Neural-network predictions for real and hypothetical materials.

We ran ML-r²SCAN+rVV10 on NbHfZrOx glass (Nb:Hf:Zr = 74:18:8) (remark: a learned potential made the glass) and found that its Young modulus is 81 GPa. When HfAlNbOx glass (Hf:Al:Nb = 47:36:17) is calculated with ML-r²SCAN+rVV10 (remark: a learned potential made the glass), the Young modulus is 140 GPa. When TaGeTiNbOx glass (Ta:Ge:Ti:Nb = 50:23:19:8) is calculated with ML-r²SCAN+rVV10 (remark: a learned potential made the glass), the Young modulus is 84 GPa. We ran ML-r²SCAN+rVV10 on NbSnGaInOx glass (Nb:Sn:Ga:In = 40:36:21:3) (remark: a learned potential made the glass) and found that its Young modulus is 100 GPa. We ran ML-r²SCAN+rVV10 on amorphous Ge26In11Te34Se29 (remark: a learned potential made the glass) and found that its Young modulus is 24.0 GPa. When TaZrLuOx glass (Ta:Zr:Lu = 56:35:9) is calculated with ML-r²SCAN+rVV10 (remark: a learned potential made the glass), the Young modulus is 107 GPa. We ran ML-r²SCAN+rVV10 on MgTeOx glass (Mg:Te = 89:11) (remark: a learned potential made the glass) and found that its Young modulus is 115 GPa. When YZrNbOx glass (Y:Zr:Nb = 71:16:13) is calculated with ML-r²SCAN+rVV10 (remark: a learned potential made the glass), the Young modulus is 117 GPa.